Estimates, from a fitted model

Ru3Ga3NpHf3 (room temperature) — ML-estimated volume per atom: 17.43 Å³